* YSc2CrS6 in No. 129: ML-r2SCAN meta-GGA vibrational free energy (200 K) 24.9 meV/atom
* Dy2Rh3Si in No. 166: ML-r2SCAN meta-GGA formation energy with spin-orbit coupling -1.04 eV/atom
* Ta2W3Zn in P4/nmm: ML-r2SCAN meta-GGA formation energy with spin-orbit coupling -0.04 eV/atom
* Ta7C2N12 in No. 193: ML-r2SCAN meta-GGA absorption of a small sphere in water (700 to 1350 nm) 3.39 μm²/μm³
* C16H15ClN2S2 in P-1: ML-r2SCAN+rVV10 shifted to the HSE06 gap Abbe number 15.1
* MoO3 (100)/KPrTe2 (10-14) interface: ML-r2SCAN+rVV10 with HSE06 band edges (remark: 4f levels left out) conduction offset (film less substrate) -1.37 eV
* HfMgIn in No. 187: ML-r2SCAN meta-GGA elastic constant (C13) 45 GPa
* La6YbEu6IrI22 in No. 12: ML-r2SCAN+rVV10 distance to the next conduction band 0.03 eV
* Ac2Sn in No. 140: ML-r2SCAN meta-GGA universal anisotropy index 0.35
* LaEuGd6TeO15 in C2: ML-r2SCAN meta-GGA birefringence 0.036
* rhenium triiodide (ReI3) in No. 15: ML-r2SCAN+rVV10 isochoric specific heat at 298 K 0.170 J/(g K)
* Y6Zn6InGeIr10 in No. 156: ML-r2SCAN meta-GGA absorption of a small sphere in water (400 to 700 nm) 15.5 μm²/μm³
* LiSrN in No. 129: ML-r2SCAN+rVV10 estimated least direct gap 1.24 eV
* Zr4Ti2ZnCu in No. 123: ML-r2SCAN meta-GGA lowest plasmon 15.6 eV
* MgAu3 in No. 42: ML-r2SCAN meta-GGA interband ε2 (0.5 eV) 71
* SrLuCuSe2S in No. 63: ML-r2SCAN shifted to the HSE06 gap refractive index at 589 nm 2.71
* ZnSe–GaP0.375As0.625 heterointerface on ZnSe(001): ML-HSE06 with spin–orbit coupling estimated first layer's gap 2.33 eV
* Sc6YCa2 in No. 189: ML-r2SCAN meta-GGA reflectance (dip in reflectance) 48.9 %
* Pb2TiMoO6 in No. 107: ML-r2SCAN+U magnon bandwidth 23.4 meV
* CsTl2SF in No. 82: ML-r2SCAN+rVV10 distance to the next conduction band 1.03 eV
* BaRaTeS in No. 9: ML-r2SCAN+rVV10 and r2SCAN largest longitudinal e 0.16 C/m²
* BaNi6B2As9Pt14 in P6/mmm: ML-r2SCAN meta-GGA mean interband ε2 from 800 to 2500 nm 35.3
* BaSrMg4 in No. 216: ML-r2SCAN meta-GGA resistivity times mean free path 18.9 ×10⁻¹⁶ Ω m²
* Ce3SnO8 in No. 29: ML-HSE06 hybrid DFT estimated least direct gap 3.43 eV
* Nb3Si4 in Pmc21: ML-r2SCAN meta-GGA lowest plasma frequency 2.41 eV
* Zn6Ni11Te4As3 in P63mc: ML-r2SCAN meta-GGA hydrostatic bulk modulus 92 GPa
* C12H10I2FeN2O6 in P21/c: ML-r2SCAN+rVV10 hole mass (along c) 8.9 m_e
* Ba4Sr15Y5Sc24 in No. 131: ML-r2SCAN meta-GGA interband ε2 (5 eV) 2.92
* La2Pd3Ge4Si in No. 115: ML-r2SCAN meta-GGA highest plasma frequency 4.44 eV
* V5W2S3 in No. 166: ML-r2SCAN meta-GGA states at Fermi level 0.70 per eV per atom
* BaCaFeO4 in No. 63: ML-r2SCAN+U states at the Fermi level 0.077 per eV per atom
* Ra4Mn3O10 in No. 64: ML-r2SCAN+U distance to the next valence band of its spin 0.000 eV